Approximate values from a learned model for materials that may not exist (not simulated directly):

| Formula | Space group | System | Functional | IP [eV] |
|---|---|---|---|---|
| RaHf(PO4)2 | C2/m | (001) surface, from the bulk band edges | ML-HSE06 | 5.44 |